Machine-learning estimates, not calculations

P6$_3$/mmc Ti$_2$AlC(0001) grown on C2/c Y$_2$MoO$_6$(010) by surrogate r²SCAN+rVV10 (remark: this method failed a lab check: work of separation) -> work of separation (WoS) 4.07 J/m2